Machine-learning estimates, not calculations

{"compound": "cubic FeRh(100)/cubic ScSe(100)", "method": "ML-estimated r²SCAN+rVV10", "separation work [J m⁻²]": 1.82}
{"compound": "P4mm BaTiO3(110) on Cmcm TlI(111)", "method": "ML-estimated r²SCAN+rVV10", "separation work [J m⁻²]": 0.47}
{"compound": "rhombohedral NaN₃(112̄0)/orthorhombic SrZnO₂(001)", "method": "ML-estimated r²SCAN+rVV10", "separation work [J m⁻²]": 0.96}
{"compound": "cubic SrHg(100)/rhombohedral MoB₂(011̄2)", "method": "ML-estimated r²SCAN+rVV10", "separation work [J m⁻²]": 2.15}
{"compound": "trigonal SrMg₂N₂(0001)/tetragonal AuI(001)", "method": "ML-estimated r²SCAN+rVV10", "separation work [J m⁻²]": 0.34}
{"compound": "Cmce Ga(001) on P21/m PbTi3O7(100)", "method": "ML-estimated r²SCAN+rVV10", "remark": "this method failed a lab check: work of separation", "separation work [J m⁻²]": 0.7}
{"compound": "P-3m1 BaMg2P2(0001) on P63/mmc TlInS2(0001)", "method": "ML-estimated r²SCAN+rVV10", "separation work [J m⁻²]": 0.31}
{"compound": "orthorhombic RuAs₂(010)/hexagonal K₃Sb(101̄0)", "method": "ML-estimated r²SCAN+rVV10", "separation work [J m⁻²]": 0.66}